compound; space group; functional; hole mass [m_e]
CdCuF6; R-3; ML-r2SCAN+U; 4
V4Ca3Rb4O10; R3c; ML-r²SCAN; 12
C5H6AgN3O3; P1; ML-r²SCAN; 7
Cr7Cu7NiSeO32; P21/c; ML-r2SCAN+U; 6
AgYO3; Pbcm; ML-r²SCAN; 2.6
Sn3Li2Sr3Cs4Br18; C2/c; ML-r2SCAN+rVV10; 2.2
ThHfCa2S6; Cm; ML-r2SCAN+rVV10; 1.0
Fr2Sr9Sb3PbCl15; P-62m; ML-r2SCAN+rVV10; 0.9
MgBa2Te2F2; P-4m2; ML-r2SCAN+rVV10; 1.0
NbTaO5; Cc; ML-r²SCAN; 2.8
NbScCl8; Cmcm; ML-r2SCAN+rVV10; 2.7
B7H11NO4; P2_1; ML-r2SCAN+rVV10; 12
RbBiC2O4F2; Cmcm; ML-r²SCAN; 1.8
RbTl2InBr4; P2/m; ML-r2SCAN+rVV10; 0.5
AgSeCN; Pnnm; ML-r²SCAN; 1.1
C12H12BrFN2O3; P-1; ML-r2SCAN+rVV10; 10